Estimated by a model fitted to DFT

With ML-estimated r2SCAN+rVV10, we obtain for Li2Se(110) covered by TiO2(110) (P42/mnm) a W_sep of 0.59 J/m².
With ML-estimated r2SCAN+rVV10, we obtain for ZrOS(110) covered by YGe3(010) (remark: this method failed a lab check: work of separation) a W_sep of 1.65 J/m².
With ML-estimated r2SCAN+rVV10, we obtain for the AlN(11−20)–Ni(001) interface (remark: this method failed its lab check) a W_sep of 2.48 J/m².
Calculations on ZnO(0001)B covered by β-Co(111) with ML-estimated r2SCAN+rVV10 (remark: this method failed a lab check: work of separation) yield a W_sep of 2.09 J/m².
Calculations on PbTe(110) covered by ZrGeO4(112) with ML-estimated r2SCAN+rVV10 yield a W_sep of 0.76 J/m².
With ML-estimated r2SCAN+rVV10, we obtain for Cmcm BaZnOS(110) on F-43m ScPtSb(110) a W_sep of 1.45 J/m².
With ML-estimated r2SCAN+rVV10, we obtain for F-43m TaRuSb(110) on Pnnm CaBr2(110) a W_sep of 0.76 J/m².
With ML-estimated r2SCAN+rVV10, we obtain for Al(111) covered by Mo3Si(111) a W_sep of 3.9 J/m².
Calculations on TiAlN2(001) [rock salt (100)] covered by MoB2(01-12) with ML-estimated r2SCAN+rVV10 yield a W_sep of 3.43 J/m².
With ML-estimated r2SCAN+rVV10, we obtain for Pt(001) on V-ended V2AlC(0001) (211 MAX structure) (remark: this method has passed no lab check, and failed one on pairs that react) a W_sep of 6.11 J/m².
With ML-estimated r2SCAN+rVV10, we obtain for PdSb2(100) covered by VIr3(111) a W_sep of 2.49 J/m².
With ML-estimated r2SCAN+rVV10, we obtain for CaZnF4(001) covered by TiRe(110) (remark: this method failed a lab check: work of separation) a W_sep of 1.49 J/m².